# Approximate values from a learned model for materials that may not exist

| compound | functional | remark | ΦBn [eV] |
|---|---|---|---|
| trigonal SiTe2(10-10) on an orthorhombic GeS(100) substrate | ML-r2SCAN+rVV10 with HSE06 band edges | this method failed a lab check | 1.31 |
| hexagonal TaB2(10-11) on a cubic La2O3(110) substrate | ML-r2SCAN+rVV10 with HSE06 band edges | this method failed a lab check | 1.63 |
| cubic Ni(111) on a CaZrO3(100) [Pbam] substrate | ML-r2SCAN+rVV10 with HSE06 band edges | this method failed a lab check | 1.92 |
| hexagonal PtSb(10-10) on a SiO2(110) [I-42d] substrate | ML-r2SCAN+rVV10 with HSE06 band edges | this method failed a lab check | 3.58 |
| I41md NbP(101) on Pca21 ZrO2(100) | ML-r2SCAN+rVV10 with HSE06 band edges | this method failed a lab check | 1.39 |
| cubic FeCo(110) on a tetragonal InGaAs2(112) [zincblende (110)] substrate, coincidence cell 3 | ML-r2SCAN+rVV10 with HSE06 band edges | this method failed a lab check | -0.19 |
| Fm-3m Al(111) on P4/nmm LaCuOSe(100) | ML-r2SCAN+rVV10 with HSE06 band edges | this method failed a lab check | 1.38 |
| Pm-3m HoRh(110) on Pmn21 Cu2MgSiS4(010) | ML-r2SCAN+rVV10 with HSE06 band edges | this method failed a lab check; 4f levels left out | 1.31 |